Calculated results with some random noise added

approximate HSE06 hybrid DFT run on GaAs (gallium(III) arsenide), Fe_i migration, +1 charge state, unpaired electrons: 3 (remark: The search reached its limit of time before it had tried every likely hop, so a lower path is likelier than usual) finished: migration barrier (in all three dimensions) = 0.21 eV
approximate r2SCAN meta-GGA run on ZnTe (F-43m), Mg migration by the vacancy mechanism, zinc-blende, on Zn's site, paired with a vacancy of Zn, charge -2 finished: migration barrier (in all three dimensions) = 1.61 eV